A fitted model's guesses

Calculations on Sc3Ti4W3N5 (space group Fm-3m) with ML-r2SCAN meta-GGA yield a bulk resistivity at room temperature of 47 uOhm cm.

Calculations on Ti2WN4 (space group Cmmm) with ML-r2SCAN meta-GGA yield a bulk resistivity at room temperature of 46.1 uOhm cm.

Calculations on YSc7O4 (space group R3m) with ML-r2SCAN meta-GGA yield a bulk resistivity at room temperature of 115 uOhm cm.

Calculations on Ba4Zn2Si8Pt3Au3 (space group P4/nmm) with ML-r2SCAN meta-GGA yield a bulk resistivity at room temperature of 42.4 uOhm cm.